## C11H16Ga2O4S (space group P1)
ML-r2SCAN+rVV10 results
me* (DOS): 5.1 m_0

## rhombohedral At3PbRb (space group R3c)
ML-DFT (r2SCAN) results
electronic polarizability: 33.0 Å³ per formula unit

## cubic AlHfNbV (space group F-43m)
ML-DFT (r2SCAN) results
mean imaginary part of the interband dielectric function from 800 to 2500 nm: 28.6

## tetragonal CaLa4Se5 (space group I4/m)
ML-DFT (r2SCAN) results
Poisson's ratio σ: 0.282

## monoclinic Al17As7InP11 (space group C2/c)
ML-r2SCAN+rVV10 results
energy separation to the next conduction band: 0.07 eV

## trigonal sodium metagermanate (Na2GeO3) (space group P3_1)
ML-DFT (r2SCAN) results
average volume per atom: 13.7 Å3/atom

## rhombohedral ordered Rb0.5K0.5Cl (space group R-3m)
ML-r2SCAN+rVV10 shifted to the HSE06 gap results
η_max of an ideal 0.5 μm thick solar cell (direct transitions only): 0.0 %

## Er2Mg3Ni (space group P1)
ML-DFT (r2SCAN) results
stiffness matrix element C13: 33 GPa